Machine-learning estimates for real and hypothetical materials (not first-principles results).

compound, space group, case, method, valence band maximum below the vacuum level [eV]
C6H10N4O4, P-1, (001) surface, ML-r2SCAN, 6.0